Output of a DFT surrogate for materials that may not exist:

Formula, Theory, Remark, Density ρ [g/cc]
"Si–Al–Zr–O glass (18.4 at.% Si, 12.4 at.% Al, 4.6 at.% Zr and 64.6 at.% O)", ML-r2SCAN+rVV10, a learned potential made the glass, 2.87
YGeSe glass (atomic ratio Y:Ge:Se = 8:42:50), ML-r2SCAN+rVV10, a learned potential made the glass, 4.84
GaGeTe glass (atomic ratio Ga:Ge:Te = 8:65:27), ML-r2SCAN+rVV10, a learned potential made the glass, 5.38
non-crystalline MoPb (atomic ratio Mo:Pb = 59:41), ML-r2SCAN meta-GGA, a learned potential made the glass, 10.26
"Si–Al–O–N glass (29.1 at.% Si, 10.8 at.% Al, 31.9 at.% O and 28.3 at.% N)", ML-r2SCAN+rVV10, a learned potential made the glass, 2.85
amorphous Ge28S41Te31, ML-r2SCAN+rVV10, a learned potential made the glass, 3.94
amorphous B76Ni24 oxynitride with 24% N, ML-r2SCAN+rVV10, a learned potential made the glass, 2.59
amorphous Ta78Al22 oxide, ML-r2SCAN+rVV10, a learned potential made the glass, 6.82
amorphous Cu86Mg14 oxynitride with 75% N, ML-r2SCAN+rVV10, a learned potential made the glass, 5.13
"La–Ta–Si–Nb–O glass (18.7 at.% La, 6.6 at.% Ta, 4.8 at.% Si, 4.5 at.% Nb and 65.4 at.% O)", ML-r2SCAN+rVV10, a learned potential made the glass, 6.06
GaTeSe glass (atomic ratio Ga:Te:Se = 16:21:63), ML-r2SCAN+rVV10, a learned potential made the glass, 4.81
BiB glass (atomic ratio Bi:B = 55:45), ML-r2SCAN meta-GGA, a learned potential made the glass, 7.68
GeSbTeSe glass (atomic ratio Ge:Sb:Te:Se = 14:15:44:27), ML-r2SCAN+rVV10, a learned potential made the glass, 5.24
amorphous Si41Se11Te48, ML-r2SCAN+rVV10, a learned potential made the glass, 4.06
"Zr–Zn–Ti–O glass (22 at.% Zr, 8.3 at.% Zn, 5.8 at.% Ti and 63.9 at.% O)", ML-r2SCAN+rVV10, a learned potential made the glass, 5.31
amorphous Al70N20Na10 oxynitride with 25% N, ML-r2SCAN+rVV10, a learned potential made the glass, 3.23
amorphous La38Nb34Ti28 oxide, ML-r2SCAN+rVV10, a learned potential made the glass, 5.18
"Si–Ta–Li–O glass (24.7 at.% Si, 6.4 at.% Ta, 2.3 at.% Li and 66.6 at.% O)", ML-r2SCAN+rVV10, a learned potential made the glass, 3.33
"Ge–Zn–Si–O glass (17.9 at.% Ge, 14.5 at.% Zn, 5.7 at.% Si and 61.8 at.% O)", ML-r2SCAN+rVV10, a learned potential made the glass, 4.31
"Hf–Zr–Si–O glass (20 at.% Hf, 11.3 at.% Zr, 2 at.% Si and 66.7 at.% O)", ML-r2SCAN+rVV10, a learned potential made the glass, 7.73
non-crystalline WAlSi (atomic ratio W:Al:Si = 63:16:21), ML-r2SCAN meta-GGA, a learned potential made the glass, 13.72
"Zn–W–In–O glass (30.4 at.% Zn, 7.5 at.% W, 3.7 at.% In and 58.4 at.% O)", ML-r2SCAN+rVV10, a learned potential made the glass, 6.17
SiTeSeS glass (atomic ratio Si:Te:Se:S = 15:15:42:28), ML-r2SCAN+rVV10, a learned potential made the glass, 3.59
amorphous Ge43S49Te8, ML-r2SCAN+rVV10, a learned potential made the glass, 3.66